Values estimated by a neural network for possibly hypothetical materials

ML-r2SCAN+rVV10 run on Na(111) (Im-3m)/La2O2Te(101) (I4/mmm) (remark: this method failed a lab check) finished: work of interfacial separation = 0.67 J/m^2
ML-r2SCAN+U run on CuCeO3 (P-1, triclinic) finished: bulk modulus B = 139 GPa